compound & space group & system & theory & remark & result \\
\hline
DyCrB4 & P6/mmm & (0001) surface & ML-DFT (r2SCAN) & - & E$_{vac}$ − E$_{F}$ 3.13 eV \\
Mo(110)/YAlO$_{3}$(010) stack & - & - & ML-r2SCAN+rVV10 with HSE06 band edges & - & Schottky barrier Φ$_{n}$ 3.52 eV \\
BL Ta$_{2}$Te$_{3}$ & - & - & ML-r2SCAN+rVV10 & this method failed a lab check & W$_{sep}$ 0.352 J m⁻² \\
Re$_{4}$Ti$_{12}$TaHf & P31m, #157 & - & ML-DFT (r2SCAN) & - & shear modulus μ 52 GPa \\
amorphous ZrO$_{2}$ with a crystalline RuV overlayer, with 2 interfacial O atoms per nm² & - & - & ML-DFT (r2SCAN) & a learned potential made the glass; this method failed a lab check & effective work function of the metal on the dielectric 4.14 eV \\
WCrIr$_{2}$ & I4/mmm, #139 & - & ML-hybrid DFT (HSE06) & - & estimated E$_{g}$ 0.00 eV \\
In$_{2}$Rh$_{2}$Mg & P4/mbm, #127 & - & ML-DFT (r2SCAN) & - & free-carrier plasma frequency 4.67 eV \\
MgSSe (12.5% Se)/ZnMgSe (56.25% Zn) heterojunction grown on InP(001) & - & - & ML-HSE06 + spin-orbit coupling & this method failed a lab check & conduction band offset ΔE$_{c}$ (positive if lower in MgS$_{0.875}$Se$_{0.125}$) -0.47 eV \\
Mg$_{2}$Gd$_{2}$O$_{5}$ & P2$_{1}$/m, #11 & - & ML-r2SCANh & - & high-frequency dielectric constant ε$_{∞}$ 3.61 \\
a-Te$_{0.82}$Ta$_{0.18}$O$_{x}$ & - & - & ML-DFT (r2SCAN) & a learned potential made the glass & form. energy -1.69 eV atom⁻¹ \\
GaNi$_{6}$Se$_{2}$ & I4mm, #107 & - & ML-DFT (r2SCAN) & - & free-carrier plasma frequency 2.45 eV \\
W$_{2}$SiO$_{6}$ & P2$_{1}$, #4 & - & ML-hybrid DFT (HSE06) & - & estimated E$_{g}$ 0.76 eV \\